{"formula": "Zr5Ni3", "sg": "P4/mmm", "xc": "ML-r²SCAN", "formation energy from the elements [eV atom⁻¹]": -0.25}
{"formula": "LaCuP", "sg": "P63/mmc", "xc": "ML-r²SCAN, quasi-harmonic to first order", "r²SCAN orientation-averaged coefficient of linear thermal expansion at 300 K [10⁻⁶/K]": 11.2}
{"formula": "BaBAsS4", "sg": "Pnma", "case": "B monovacancy (VB)", "xc": "ML-r²SCAN+rVV10 with HSE06 band edges", "remark": "further charges may be stable", "(−/0) thermodynamic transition level above the valence band edge [eV]": 1.38}
{"formula": "Pn-3m Cu2O(110) on R-3m SrCN2(01-12)", "xc": "ML-r²SCAN+rVV10", "remark": "this method failed a lab check", "interfacial work of separation [J m⁻²]": 1.28}
{"formula": "NaNb2CB2", "sg": "P63/mmc", "xc": "ML-r²SCAN", "formation energy from the elements [eV atom⁻¹]": -0.43}
{"formula": "Rh2ScAg6", "sg": "P6/mmm", "xc": "ML-r²SCAN", "intraband plasma frequency [eV]": 4.49}
{"formula": "(2 1 0) KMnBr3 surface", "sg": "Pnma", "xc": "ML-r²SCAN+U+rVV10", "E_vac − E_VBM [eV]": 6.39}
{"formula": "SrPt2Al2", "sg": "P4/nmm", "case": "neutral Al monovacancy (VAl), at the Al-rich extreme", "xc": "ML-r²SCAN", "formation enthalpy [eV]": 1.82}
{"formula": "SrCa2GeS4", "sg": "P21/c", "xc": "ML-r²SCAN", "hole effective mass mp* [m0]": 1.06}
{"formula": "Cd in the Co matrix (T = 650 K)", "xc": "ML-r²SCAN", "free energy of solute segregation to grain boundaries [eV]": -0.67}
{"formula": "a-SiO2/(Ga,U)Ox/a-HfO2 (Ga:U = 75:25 in the interlayer)", "xc": "ML-r²SCAN", "remark": "a learned potential made the glass; this method failed a lab check; the HfO2 is largely crystalline", "Vth change [V]": 0.070}
{"formula": "(0 0 1) La2Ni5Ga4 surface", "sg": "C2/m", "xc": "an ML model of the study of adsorption in HSE06+D4 (starting from r²SCAN's structures)", "OH adsorption energy (HSE06+D4) [eV]": -1.63}